Q: What does ML-r2SCAN+rVV10 give for TlSmPo2 [R-3m] (at 300 K)?
A: The four-phonon percentage of the total scattering rate of heat-carrying phonons is 17.6.

Task: estimate the ML-r2SCAN meta-GGA result for strontium copper oxide (SrCu<sub>3</sub>O<sub>4</sub>) [Pm-3n, No. 223] (at 300 K).
Answer: four-phonon percentage of the total scattering rate of heat-carrying phonons 4.09

Task: estimate the ML-r2SCAN+U result for Be<sub>2</sub>Hf<sub>6</sub>La<sub>9</sub>Ni<sub>5</sub>O<sub>35</sub>Sc<sub>2</sub> [Cc, No. 9] (at 300 K).
Answer: four-phonon percentage of the total scattering rate of heat-carrying phonons 5.77

Task: estimate the ML-r2SCAN meta-GGA result for BN<sub>2</sub>P [C2/c, No. 15] (at 300 K).
Answer: four-phonon percentage of the total scattering rate of heat-carrying phonons 8.5

Task: estimate the ML-r2SCAN+U result for Sr2FeSc3O8 [P21] (at 300 K).
Answer: four-phonon percentage of the total scattering rate of heat-carrying phonons 6.9

Q: What does ML-r2SCAN meta-GGA give for FO<sub>4</sub>Sc<sub>2</sub>Tm [Imm2, No. 44] (at 300 K)?
A: The four-phonon percentage of the total scattering rate of heat-carrying phonons is 6.9.

Task: estimate the ML-r2SCAN meta-GGA result for barium silver tantalum oxide (Ba<sub>3</sub>AgTaO<sub>6</sub>) [R-3c, No. 167] (at 300 K).
Answer: four-phonon percentage of the total scattering rate of heat-carrying phonons 14.9

Task: estimate the ML-r2SCAN meta-GGA result for LiRbS<sub>5</sub>Sb<sub>2</sub> [I4/mcm, No. 140] (at 300 K).
Answer: four-phonon percentage of the total scattering rate of heat-carrying phonons 13.8

Task: estimate the ML-r2SCAN meta-GGA result for Pt2(CN2)N2 [P-3m1] (at 300 K).
Answer: four-phonon percentage of the total scattering rate of heat-carrying phonons 19.5

Q: What does ML-r2SCAN meta-GGA give for yttrium copper tungsten oxide (Y<sub>2</sub>Cu<sub>2</sub>WO<sub>8</sub>) [Pbam, No. 55] (at 300 K)?
A: The four-phonon percentage of the total scattering rate of heat-carrying phonons is 9.2.

Q: What does ML-r2SCAN meta-GGA give for CuMn2GeSe4 [I-42m] (at 300 K)?
A: The four-phonon percentage of the total scattering rate of heat-carrying phonons is 17.2.

Q: What does ML-r2SCAN meta-GGA give for As<sub>5</sub>Cd<sub>8</sub>I [P-1, No. 2] (at 300 K)?
A: The four-phonon percentage of the total scattering rate of heat-carrying phonons is 27.6.

Task: estimate the ML-r2SCAN meta-GGA result for HoGaTeSeO8 [P-1] (at 300 K).
Answer: four-phonon percentage of the total scattering rate of heat-carrying phonons 7.4

Q: What does ML-r2SCAN+rVV10 give for barium gallium telluride (BaGa<sub>2</sub>Te<sub>4</sub>) [P4/nbm, No. 125] (at 300 K)?
A: The four-phonon percentage of the total scattering rate of heat-carrying phonons is 8.0.

Q: What does ML-r2SCAN meta-GGA give for ScBi2O4Cl [P4/mmm] (at 300 K)?
A: The four-phonon percentage of the total scattering rate of heat-carrying phonons is 9.5.

Q: What does ML-r2SCAN+rVV10 give for AsCs<sub>2</sub>In<sub>3</sub>Pt<sub>3</sub>S<sub>6</sub> [Pca2<sub>1</sub>, No. 29] (at 300 K)?
A: The four-phonon percentage of the total scattering rate of heat-carrying phonons is 12.1.